Neural-network predictions.

ErS/BAs(001) Schottky contact; ML-r2SCAN with HSE06 band edges (remark: this method failed a lab check; 4f levels left out); electron barrier: 1.66 eV
GaCuBiSrO₅ [C2]; ML-r2SCAN; bulk modulus: 86 GPa
SrHfO₃–YSc₀.₂₅In₀.₇₅O₃ heterointerface on a (001) KNbO₃ substrate; an ML model of a dielectric-dependent hybrid + spin-orbit coupling (remark: this method failed a lab check); electron barrier from the first layer into the second: -0.31 eV
a-Mg₃₀.₉La₁₃.₉Sc₁.₄O₅₃.₈; an ML model of a learned potential; density: 4.35 g/cm³